Estimates, from a fitted model

Columns: ML-estimated Debye temperature [K]; ML-estimated thermal conductivity [W/(m K)]; ML-estimated volume per atom [Å³]; ML-estimated bulk modulus [GPa]; ML-estimated melting temperature [kelvin]
NbAg3Te4 140 1.1 31 20.6 1025
Fe4 Hf4 Si7 440 4.5 14.1 174 1920
AlCeHf 220 4.2 24 69 1564
Ca1 Ge2 Sc2 [P-3m1] 380 3.7 22 67 1780
Ir3 Re2 Si3 320 13 13.6 271 2135
Ba0.85Ir4As9.6Ga2.4 290 2.6 19.0 132 1501
Bi0.2B0.8PdTeO6 370 5.2 12.3 102 1121
Nb2Ge0.41As0.59C 490 23 14.0 209 2398
Nb1 Rh5 [Cmmm] 440 48 14.3 256 2061
Ba0.8Ca0.2Co2Al9 470 48 17.9 83 1416
H1 Rh3 410 46 11.0 242 1496
Pb2 Pt1 150 24 24 85 908
Hg3Sb0.8955S0.0995Bi0.995Te0.01 100 3.2 27 40.7 493
LaSr0.7Ba0.3NiO4 380 3.0 13.4 127 1825
Ta0.81Co0.75Fe0.25Sb 310 2.5 17.4 155 1556
Ge1 N2 Si3 [P63/mmc] 560 21 14.3 83 1391